Estimated by a model fitted to DFT

{"compound": "β-Ga2O3", "space_group": "C2/m", "system": "Zn replacing a Ga atom next to a K_i interstitial", "method": "estimated HSE06", "binding energy (positive if they attract) (Zn_Ga(+1) + K_i(+1) → Zn_Ga–K_i(+2)) [eV]": 0.03}
{"compound": "monoclinic ZrO2", "space_group": "P21/c", "system": "complex of the O vacancy and a vacant O site at nearest-neighbour separation", "method": "ML-estimated HSE06", "binding energy (positive if they attract) (v_O(+1) + v_O(+2) → v_O–v_O(+3)) [eV]": -0.24}
{"compound": "CuAu-type InGaAs2", "system": "nearest-neighbor pair of Ge replacing a Ga atom and Ca on the Ga site, an ordered alloy", "method": "surrogate HSE06", "binding energy (positive if they attract) (Ca_Ga(-1) + Ge_Ga(+1) → Ca_Ga–Ge_Ga(0)) [eV]": 0.29}
{"compound": "baddeleyite-type HfO2", "system": "Nb substituting for Hf beside Nb substituting for Hf", "method": "estimated HSE06", "binding energy (positive if they attract) (Nb_Hf(0) + Nb_Hf(+1) → Nb_Hf–Nb_Hf(+1)) [eV]": 0.11}